Neural-network predictions for possibly hypothetical materials.

We ran ML-r2SCAN+rVV10 with HSE06 band edges on P-4m2 InGaSb2(100) [zincblende (110)] on R-3m KErTe2(0001) (remark: 4f levels left out) and found that its conduction band offset (film relative to the substrate) is -2.08 eV.
When orthorhombic SiS2 (110) deposited on tetragonal YVO4 (100) is calculated with ML-r2SCAN+rVV10 with HSE06 band edges, the conduction band offset (film relative to the substrate) is 0.99 eV.